Estimates for ideal, clean interfaces

FeNi3(111) (Pm-3m)/PtGeSe(100) (Pca2_1) was studied in surrogate r²SCAN+rVV10 (remark: this method failed a lab check: work of separation), where its work per unit area to separate the interface into two free surfaces equals 2.6 J m-2. P4/nmm Ta2Se(001) on P41212 Ti5Si4(001) was studied in surrogate r²SCAN+rVV10, where its work per unit area to separate the interface into two free surfaces equals 1.3 J m-2. Within surrogate r²SCAN+rVV10, InBi(001) (P4/nmm)/NbAs2(001) (C2/m) is found to have a work per unit area to separate the interface into two free surfaces of 1.5 J m-2. Within surrogate r²SCAN+rVV10, W(111) (Im-3m)/BaCu2S2(001) (Pnma) (remark: this method failed a lab check: work of separation) is found to have a work per unit area to separate the interface into two free surfaces of 3.6 J m-2. CdS(110) (F-43m)/YCuS2(100) (Pnma) was studied in surrogate r²SCAN+rVV10, where its work per unit area to separate the interface into two free surfaces equals 0.4 J m-2. Within surrogate r²SCAN+rVV10, AuZn(100) (Pm-3m)/NbRu(101) (P4/mmm) is found to have a work per unit area to separate the interface into two free surfaces of 3.3 J m-2. Within surrogate r²SCAN+rVV10, P-3m1 Ti2O(0001) on P4/mbm Ta3B2(100) is found to have a work per unit area to separate the interface into two free surfaces of 4.9 J m-2. Within surrogate r²SCAN+rVV10, Ta(110) (Im-3m)/PtTe(0001) (R-3m) is found to have a work per unit area to separate the interface into two free surfaces of 2.4 J m-2. NaTmS2(0001) (R-3m)/TaVO5(010) (Pnma) was studied in surrogate r²SCAN+rVV10, where its work per unit area to separate the interface into two free surfaces equals 0.6 J m-2. TiSb2(112) (I4/mcm)/CaSc2O4(100) (Pnma) was studied in surrogate r²SCAN+rVV10 (remark: this method failed a lab check: work of separation), where its work per unit area to separate the interface into two free surfaces equals 0.9 J m-2. Within surrogate r²SCAN+rVV10, Fd-3m LuRh2(111) on Cmcm TiSi2(010) is found to have a work per unit area to separate the interface into two free surfaces of 4.6 J m-2. Within surrogate r²SCAN+rVV10, SrSn2As2(0001) (R-3m)/Bi2Ir2O7(110) (Fd-3m) is found to have a work per unit area to separate the interface into two free surfaces of 1.4 J m-2. ScPt(110) (Pm-3m)/TiIr3(110) (Pm-3m) was studied in surrogate r²SCAN+rVV10, where its work per unit area to separate the interface into two free surfaces equals 4.3 J m-2. Within surrogate r²SCAN+rVV10, Li2PdO2(001) (Immm)/MgO(100) (Fm-3m) is found to have a work per unit area to separate the interface into two free surfaces of 1.1 J m-2. Within surrogate r²SCAN+rVV10, BaAg5(10-10) (P6/mmm)/Cu(111) (Fm-3m) is found to have a work per unit area to separate the interface into two free surfaces of 2.2 J m-2. TaGe2(10-10) (P6_222)/Ti2GaC(0001) (P6_3/mmc) was studied in surrogate r²SCAN+rVV10, where its work per unit area to separate the interface into two free surfaces equals 4 J m-2. R-3 Mo3Te4(10-11) on P42/mnm IrO2(110) was studied in surrogate r²SCAN+rVV10, where its work per unit area to separate the interface into two free surfaces equals 1.1 J m-2. Within surrogate r²SCAN+rVV10, YGe3(010) (Cmcm)/SrTiO3(110) (Pm-3m) (remark: this method failed a lab check: work of separation) is found to have a work per unit area to separate the interface into two free surfaces of 1.5 J m-2. Within surrogate r²SCAN+rVV10, R-3m MgAl2Se4(0001) on I4/mmm Bi2O2Se(101) is found to have a work per unit area to separate the interface into two free surfaces of 0.3 J m-2. Within surrogate r²SCAN+rVV10, ZrNi3(10-10) (P6_3/mmc)/PtSb(10-10) (P6_3/mmc) is found to have a work per unit area to separate the interface into two free surfaces of 2.5 J m-2. Within surrogate r²SCAN+rVV10, AuZn(111) (Pm-3m)/TaB2(10-11) (P6/mmm) is found to have a work per unit area to separate the interface into two free surfaces of 2.1 J m-2. Within surrogate r²SCAN+rVV10, Bi2Ru2O7(111) (Fd-3m)/Nb3Te(111) (Pm-3n) is found to have a work per unit area to separate the interface into two free surfaces of 4.3 J m-2. Within surrogate r²SCAN+rVV10, Ba3SnO(110) (Pm-3m)/HgCdTe2(112) (P-4m2) [zincblende (110)] (remark: this method failed a lab check: work of separation) is found to have a work per unit area to separate the interface into two free surfaces of 1.1 J m-2. HfRu(100) (Pm-3m)/SrHfO3(101) (Pnma) was studied in surrogate r²SCAN+rVV10 (remark: this method failed a lab check: work of separation), where its work per unit area to separate the interface into two free surfaces equals 2 J m-2.